{"formula": "Ba₃Ni₃Ir₄S₂", "sg": "Cmcm, No. 63", "xc": "ML-r²SCAN", "ρ(300 K) [μΩ cm]": 69}
{"formula": "TiAuPt4", "sg": "Ibam", "xc": "ML-r²SCAN", "ρ(300 K) [μΩ cm]": 21.6}
{"formula": "SmMgZr₄Ge₇", "sg": "P3̄1m, No. 162", "xc": "ML-GGA-PBEsol", "ρ(300 K) [μΩ cm]": 45.4}
{"formula": "SrMgIn", "sg": "P6̄2m, No. 189", "xc": "ML-r²SCAN", "ρ(300 K) [μΩ cm]": 41.9}